Machine-learning estimates for real and hypothetical materials.

compound, symmetry, method, estimated bandgap [eV]
Ta5Si, Imm2, ML-r2SCAN, 0.00
Lu2GaSi2, P4/mbm, ML-r2SCAN, 0.00